Crystal & Space group & System & Theory & Remark & Result \\
\hline
CCr2Ge & P63/mmc, hexagonal & - & ML-r2SCAN & - & mean linear thermal expansion at 300 K 10 ppm/K \\
intermetallic Ca2Pd3Ga2 & Cmcm, orthorhombic & (010)-oriented surface & ML-r2SCAN & - & work function 3.5 eV \\
magnesium tantalum nitride (MgTaN2) & Ama2, orthorhombic & (110)-oriented surface & ML-r2SCAN & - & work function 3.1 eV \\
ZrGa2 on InAlAs2(110) & - & - & ML-r²SCAN with HSE06 band edges & this method failed a lab check & electron barrier 0.4 eV \\
amorphous W75Na25 oxynitride with 20% N & - & - & ML-r2SCAN & a learned potential made the glass & static dielectric constant 12 \\
F-43m ZnSe(110) on Pnma SrCO3(001), fit 3 & - & - & ML-r²SCAN+rVV10 with HSE06 band edges & - & valence offset (film less substrate) 1.5 eV \\
amorphous B-H-Si-C (16 at.% H, 12 at.% Si and 8 at.% C, balance B, ρ = 2.796 g/cm³) & - & - & ML-r²SCAN+rVV10 & a learned potential made the glass & formation energy 0.3 eV/atom \\
mercury beryllium arsenide (HgBe2As2) & P-3m1, trigonal & (0001)-oriented surface & ML-r²SCAN+rVV10 & - & surface energy 0.4 J/m² \\
Ba2Ce3Mn2PrSe10 & Fmm2, orthorhombic & - & ML-r²SCAN and PBEsol+U & - & electronic permittivity 7.9 \\
gallium niobium nitride (Ga2Nb5N4) & P-6m2, hexagonal & (10-15)-oriented surface & ML-PBEsol & - & work function 3.8 eV \\
AsBBa3O3 & P63/mmc, hexagonal & C_As, optimal growth conditions for forming the defect & ML-r²SCAN with HSE06 band edges & further charges may be stable & formation energy with Fermi level in mid gap 3.2 eV \\
WNi4 on CdS(10-10) & - & - & ML-r2SCAN & - & interface energy 1.1 J/m² \\
monolayer TiS3/TaN(110) & - & - & ML-r²SCAN+rVV10 & - & unrelaxed work of separation 4.9 J/m² \\
Ga3Ge6N22Si6Sm3 & P4bm, tetragonal & - & ML-r2SCAN & - & electron effective mass 0.7 electron masses \\
O4SrTe & Pbcn, orthorhombic & Ru_Sr & ML-HSE06 & further charges may be stable & transition level above valence band (0/-1) 3.9 eV \\
a-Al2O3 covered by Ga3Mg & - & - & ML-r2SCAN & a learned potential made the glass & unrelaxed work of separation 1.4 J/m² \\
amorphous SiO2/HfO2 stack with an oxide layer whose cations are 75% magnesium and 25% gadolinium & - & - & ML-r2SCAN & a learned potential made the glass; this method failed a lab check; the HfO2 is largely crystalline & threshold shift -0.38 V \\
AuGa2/Ge(110) contact & - & - & ML-r²SCAN with HSE06 band edges & this method failed a lab check & electron barrier 0.7 eV \\
ScSe & Fm-3m & Se migration by the vacancy mechanism, path: the easiest & ML-r²SCAN on a learned potential's paths & - & migration barrier 1.5 eV \\
As4Ca3S2 & C2/m, monoclinic & As–S antisite pair, charge: 0 & ML-r²SCAN+rVV10 & - & energy to exchange two nearby atoms 1.3 eV \\
In0.6875Ga0.3125As/CdS0.75Te0.25 heterojunction on In0.25Ga0.75As(001) & - & - & ML-HSE06 with spin–orbit coupling & this method failed a lab check & electron barrier from the first layer into the second 0.1 eV \\
intermetallic MgPd3 & Cmmm, orthorhombic & - & ML-r2SCAN & - & plasma frequency 5.7 eV \\
NaNbO3/Ba0.5Pb0.5HfO3 heterojunction on LaAl0.75Sc0.25O3(001) & - & - & an ML model of a dielectric-dependent hybrid with spin–orbit coupling & this method failed a lab check & hole barrier from the first layer into the second -0.9 eV \\
intermetallic PdZn & Pm-3m, cubic & - & ML-r2SCAN & without LO-TO splitting & highest zone-center phonon 182 cm⁻¹ \\
yttrium aluminum germanide (YAl3Ge3) & Cmc21, orthorhombic & - & ML-r2SCAN & - & bulk modulus 73 GPa \\
Pm-3m CsBr(110) on F-43m GaSb(100) & - & - & ML-r²SCAN+rVV10 with HSE06 band edges & - & valence offset (film less substrate) -3.2 eV \\
Ca2NbSc4In3 & P42/mcm & - & ML-r2SCAN & - & formation energy -0.3 eV per atom \\
intermetallic MgPt2Cu3 & Cmmm, orthorhombic & - & ML-r2SCAN & - & plasma frequency 5.8 eV \\
SSb4SeSr8 & I-4, tetragonal & - & ML-r²SCAN+rVV10 & without LO-TO splitting & highest zone-center phonon 206 cm⁻¹ \\
β-Al0.5In0.25Ga1.25O3/β-Al0.5Ga1.5O3 heterojunction on β-Al1.25In0.5Ga0.25O3(001) & - & - & an ML model of a dielectric-dependent hybrid with spin–orbit coupling & this method failed a lab check & electron barrier from the first layer into the second 0.2 eV \\
chromium nickel fluoride (CrNi3F9) & Amm2, orthorhombic & Ni_i diffusion, ion charge: 2, path: the easiest & ML-r²SCAN on a learned potential's paths & - & migration barrier 1.1 eV \\
B6BaEu6H2O26Si3 & P6mm, hexagonal & N_O & ML-DD-RSH-CAM & further charges may be stable & transition level above valence band (+1/0) 1.8 eV \\